Output of a DFT surrogate for materials that may not exist (not first-principles results):

When As1 Ga1 S4 [I222, #23] (at a temperature of 300 K) is calculated with ML-r²SCAN+rVV10, the thermal-conductivity-weighted median phonon group velocity is 2.85 km/s.

When Ac4 O17 Ta1 Tl1 Zr4 [R-3, #148] (at a temperature of 300 K) is calculated with ML-r²SCAN+U, the thermal-conductivity-weighted median phonon group velocity is 2.25 km/s.

When NdOF [P4/nmm] (at 300 K) is calculated with ML-r2SCAN, the thermal-conductivity-weighted median phonon group velocity is 2.80 km/s.

When Ga1 In1 Te4 Zn2 [P-1, #2] (at a temperature of 300 K) is calculated with ML-r²SCAN+rVV10, the thermal-conductivity-weighted median phonon group velocity is 1.55 km/s.

We ran ML-r²SCAN+U on As3 O8 P1 [P-1, #2] (at a temperature of 300 K) and found that its thermal-conductivity-weighted median phonon group velocity is 2.10 km/s.

We ran ML-r2SCAN on Mg2HgS3 [Fdd2] (at 300 K) and found that its thermal-conductivity-weighted median phonon group velocity is 1.82 km/s.

We ran ML-r2SCAN on Li2MgHfO4 [I-4m2] (at 300 K) and found that its thermal-conductivity-weighted median phonon group velocity is 3.98 km/s.

We ran ML-r²SCAN+rVV10 on Au1 Ca4 Ge2 Na3 Se9 [P213, #198] (at a temperature of 300 K) and found that its thermal-conductivity-weighted median phonon group velocity is 1.64 km/s.

When Fr2 Li1 O4 P1 [Cmc21, #36] (at a temperature of 300 K) is calculated with ML-r2SCAN, the thermal-conductivity-weighted median phonon group velocity is 1.55 km/s.

We ran ML-r2SCAN on Cu1 O2 Pt1 [Pmna, #53] (at a temperature of 300 K) and found that its thermal-conductivity-weighted median phonon group velocity is 2.57 km/s.

We ran ML-r2SCAN on Al2 O6 Sr1 Th1 [Cmcm, #63] (at a temperature of 300 K) and found that its thermal-conductivity-weighted median phonon group velocity is 3.29 km/s.

We ran ML-r2SCAN on Al7 C5 N3 Zr1 [Pca21, #29] (at a temperature of 300 K) and found that its thermal-conductivity-weighted median phonon group velocity is 4.92 km/s.

We ran ML-r2SCAN on Cr1 Ga2 In5 Pb4 Po6 S10 [P-1, #2] (at a temperature of 300 K) and found that its thermal-conductivity-weighted median phonon group velocity is 1.30 km/s.

When Ba4 Mo3 O12 Y1 [Immm, #71] (at a temperature of 300 K) is calculated with ML-r2SCAN, the thermal-conductivity-weighted median phonon group velocity is 2.89 km/s.

We ran ML-r2SCAN on InLa2F9 [P321] (at 300 K) and found that its thermal-conductivity-weighted median phonon group velocity is 2.24 km/s.

We ran ML-r2SCAN on AlTaSi2O8 [I-4m2] (at 300 K) and found that its thermal-conductivity-weighted median phonon group velocity is 4.19 km/s.

We ran ML-r2SCAN on Na6 O4 Sr1 [P63mc, #186] (at a temperature of 300 K) and found that its thermal-conductivity-weighted median phonon group velocity is 2.83 km/s.

When PrHO [F-43m] (at 300 K) is calculated with ML-r2SCAN, the thermal-conductivity-weighted median phonon group velocity is 2.98 km/s.

We ran ML-r2SCAN on KLiNpF6 [P-31c] (at 300 K) and found that its thermal-conductivity-weighted median phonon group velocity is 1.81 km/s.

We ran ML-r2SCAN on Ca6SiGe2O12 [Pnma] (at 300 K) and found that its thermal-conductivity-weighted median phonon group velocity is 3.28 km/s.

When Ba1 Gd2 O4 [Fd-3m, #227] (at a temperature of 300 K) is calculated with ML-r2SCAN, the thermal-conductivity-weighted median phonon group velocity is 2.33 km/s.

When Gd1 Ge1 Rb1 S4 [P21/c, #14] (at a temperature of 300 K) is calculated with ML-r²SCAN+rVV10, the thermal-conductivity-weighted median phonon group velocity is 1.81 km/s.

When HfV2O6 [C2/m] (at 300 K) is calculated with ML-r²SCAN+U, the thermal-conductivity-weighted median phonon group velocity is 2.89 km/s.

When Li3TaO4 [P2/c] (at 300 K) is calculated with ML-r2SCAN, the thermal-conductivity-weighted median phonon group velocity is 3.23 km/s.